1. orthorhombic La2Mg7 in Cmcm, no. 63: ML-r²SCAN real part of the relative permittivity at 633 nm -14
2. trigonal Zr4W2PdAg in P312, no. 149: ML-r²SCAN real part of the relative permittivity at 633 nm -3
3. BaAgAl in Pa-3: ML-r²SCAN real part of the relative permittivity at 633 nm -4
4. ScBiCa2 in P4/mmm: ML-r²SCAN real part of the relative permittivity at 633 nm 4
5. monoclinic Zr2V4Mo2PdW5 in P21/m, no. 11: ML-r²SCAN real part of the relative permittivity at 633 nm -3
6. orthorhombic TaTi5Fe6 in Cmmm, no. 65: ML-r²SCAN real part of the relative permittivity at 633 nm 14
7. Cu4Hf3Zn in Immm: ML-r²SCAN real part of the relative permittivity at 633 nm -4
8. orthorhombic Zn12CoSiSnC in Amm2, no. 38: ML-r²SCAN real part of the relative permittivity at 633 nm -2
9. ScRuPtGe in F-43m: ML-r²SCAN real part of the relative permittivity at 633 nm 11
10. orthorhombic Y2Al2Ge in Cmcm, no. 63: ML-r²SCAN real part of the relative permittivity at 633 nm 6
11. CoPdTe4 in P2/m: ML-r2SCAN+rVV10 real part of the relative permittivity at 633 nm -5
12. Ti2V3Ru10O30 in Pc: ML-r2SCAN+U real part of the relative permittivity at 633 nm 5
13. cubic La2AgZn6 in Fm-3m, no. 225: ML-r²SCAN real part of the relative permittivity at 633 nm -12
14. LaAg6In6 in Immm: ML-r²SCAN real part of the relative permittivity at 633 nm -14
15. orthorhombic LuPd2Sn in Pnma, no. 62: ML-r²SCAN real part of the relative permittivity at 633 nm -1
16. HfTaCP in Pm: ML-r²SCAN real part of the relative permittivity at 633 nm 3
17. cubic CoPdZnAl in F-43m, no. 216: ML-r²SCAN real part of the relative permittivity at 633 nm -8
18. tetragonal Ba2Si3SnGe2Pd2 in I4mm, no. 107: ML-r²SCAN real part of the relative permittivity at 633 nm 2
19. ZrYCo2 in Cmcm: ML-r²SCAN real part of the relative permittivity at 633 nm 4
20. Sc2NiCuP4 in Amm2: ML-r²SCAN real part of the relative permittivity at 633 nm 3
21. trigonal AuTa2Te4 in P3m1, no. 156: ML-r2SCAN+rVV10 real part of the relative permittivity at 633 nm 11
22. rhombohedral Sr9Sn7PbAu7 in R-3, no. 148: ML-r²SCAN real part of the relative permittivity at 633 nm 1
23. cubic LuAl3 in Pm-3m, no. 221: ML-r²SCAN real part of the relative permittivity at 633 nm 11
24. tetragonal Y2AuGa in P4/mmm, no. 123: ML-r²SCAN real part of the relative permittivity at 633 nm -3
25. tetragonal Ru8FeNi3 in P4/mmm, no. 123: ML-r²SCAN real part of the relative permittivity at 633 nm -22
26. monoclinic PdZn3Al in C2/m, no. 12: ML-r²SCAN real part of the relative permittivity at 633 nm -7
27. tetragonal Fe2Co6Sb in I4/mmm, no. 139: ML-r²SCAN real part of the relative permittivity at 633 nm -6
28. monoclinic CaZrLa in C2/m, no. 12: ML-r²SCAN real part of the relative permittivity at 633 nm -8
29. monoclinic Y6P2S in C2/m, no. 12: ML-r²SCAN real part of the relative permittivity at 633 nm 1
30. hexagonal YCo8GeRh2W in P63/mmc, no. 194: ML-r²SCAN real part of the relative permittivity at 633 nm -1
31. hexagonal ThIrAlH2 in P63/mmc, no. 194: ML-r²SCAN real part of the relative permittivity at 633 nm 1
32. orthorhombic Mg6Al5Co4Rh5 in Pma2, no. 28: ML-r²SCAN real part of the relative permittivity at 633 nm -5